Estimates from a network trained on simulations for materials that may not exist:

C16H8Cl2N2O2S2 (P-1) | ML-r2SCAN | electronic band gap at the r2SCAN level without SOC 2.31 eV
LuLiSi2O8 (R3) | ML-r2SCAN | electronic band gap at the r2SCAN level without SOC 4.06 eV
SrCoRhO4 (Pnma) | ML-r2SCAN | electronic band gap at the r2SCAN level without SOC 0.81 eV
La2SeS2 (Immm) | ML-r2SCAN | electronic band gap at the r2SCAN level without SOC 2.47 eV
C4Na8IN3O (P21/c) | ML-r2SCAN | electronic band gap at the r2SCAN level without SOC 2.98 eV
Ba5OS4 (I4) | ML-r2SCAN | electronic band gap at the r2SCAN level without SOC 2.60 eV
Ga5Cu3As2Te6 (I-43m) | ML-r2SCAN | electronic band gap at the r2SCAN level without SOC 0.49 eV
SnAg2Ba2S4 (Imma) | ML-r2SCAN | electronic band gap at the r2SCAN level without SOC 1.24 eV
ScNaFr2I6 (Fm-3m) | ML-r2SCAN | electronic band gap at the r2SCAN level without SOC 2.58 eV
U3ZnK4N8 (R-3m) | ML-r2SCAN | electronic band gap at the r2SCAN level without SOC 1.27 eV
H28C27Se2Cl2O12 (P21/c) | ML-r2SCAN | electronic band gap at the r2SCAN level without SOC 2.62 eV
Na4ZnH6 (P4/mnc) | ML-r2SCAN | electronic band gap at the r2SCAN level without SOC 3.34 eV
Y4GaSbSe9 (P21/m) | ML-r2SCAN | electronic band gap at the r2SCAN level without SOC 1.74 eV
B14H12N2O (P-1) | ML-r2SCAN | electronic band gap at the r2SCAN level without SOC 4.23 eV
Hg3SrNa4F12 (Im-3) | ML-r2SCAN | electronic band gap at the r2SCAN level without SOC 2.74 eV
Ba11Ca3Te9PtSe4 (P-1) | ML-r2SCAN | electronic band gap at the r2SCAN level without SOC 2.07 eV